# Approximate values from a learned model (not first-principles results)

## Na5ErZr4O16 [I41/a]
ML-r2SCAN results
bulk modulus B: 109 GPa

## Au7MoSn8Sb16 [P-1]
ML-r²SCAN+rVV10 results
bulk modulus B: 68 GPa

## C₁₄Ca₁₈CdO₁₂S₂ [P1̄, #2]
ML-r²SCAN+rVV10 results
bulk modulus B: 89 GPa

## MoPd₂Cu intermetallic [P4/mmm, #123]
ML-r2SCAN results
bulk modulus B: 204 GPa

## AuZr₁₅O₈F₃₂ [P1, #1]
ML-r²SCAN+rVV10 results
bulk modulus B: 87 GPa

## barium titanium bismuth telluride Ba₁₀TiBi₄Te₆ [P2₁/m, #11]
ML-r²SCAN+rVV10 results
bulk modulus B: 28.6 GPa

## Na₃Co(SiO₃)₂Br [Fd3̄, #203]
ML-r²SCAN+U results
bulk modulus B: 72 GPa

## Ti₅CuPd₃ intermetallic [I4mm, #107]
ML-r2SCAN results
bulk modulus B: 155 GPa

## calcium lutetium silicide Ca₂LuSi₄ [Pm3̄m, #221]
ML-r2SCAN results
bulk modulus B: 67 GPa

## Hf3IrCu2Al3 [Amm2]
ML-r2SCAN results
bulk modulus B: 156 GPa

## In₂Pd₃Al intermetallic [P6₃/mmc, #194]
ML-r2SCAN results
bulk modulus B: 128 GPa

## cesium barium palladium germanide CsBa₂Pd₂Ge₁₅ [I4̄, #82]
ML-r2SCAN results
bulk modulus B: 61 GPa

## Be₄Zn₉Si₇N₁₈ [P4₂/nnm, #134]
ML-r2SCAN results
bulk modulus B: 205 GPa

## barium iridium oxide Ba₄Ir₂O₉ [P3̄m1, #164]
ML-r2SCAN results
bulk modulus B: 103 GPa

## Zr29O14V21 [R-3]
ML-r2SCAN results
bulk modulus B: 152 GPa

## strontium titanium tantalum oxide SrTiTaO₆ [P3̄1c, #163]
ML-r2SCAN results
bulk modulus B: 100 GPa

## MgZr₇ intermetallic [P3m1, #156]
ML-r2SCAN results
bulk modulus B: 86 GPa

## V₄Mo₃Sn intermetallic [P4/mmm, #123]
ML-r2SCAN results
bulk modulus B: 201 GPa

## La3Te3S [I4132]
ML-r2SCAN results
bulk modulus B: 42.2 GPa

## K8Au2Te5Br30 [P-1]
ML-r2SCAN results
bulk modulus B: 9.6 GPa

## hafnium copper arsenide Hf₃Cu₄As₂ [C2/m, #12]
ML-r2SCAN results
bulk modulus B: 154 GPa

## calcium gold silicide CaAu₂Si₂ [I4/mmm, #139]
ML-r2SCAN results
bulk modulus B: 103 GPa

## strontium zinc tungstate (Sr₂ZnWO₆) [Pc, #7]
ML-r2SCAN results
bulk modulus B: 141 GPa

## beryllium molybdenum telluride BeMo₆Te₈ [P2/m, #10]
ML-r2SCAN results
bulk modulus B: 31.9 GPa